These calculated values have been blurred a little, so none is exact

formula, symmetry, case, method, remark, binding energy (positive if they attract) (F_O(+1) + Sr_Hf(0) → F_O–Sr_Hf(+1)) [eV]
o-hafnium oxide, "Pca21, no. 29", defect pair of substitutional fluorine on the oxygen site and substitutional strontium on the hafnium site, approximate hybrid DFT (HSE06), the host may rearrange around F_O–Sr_Hf(+1), 0.54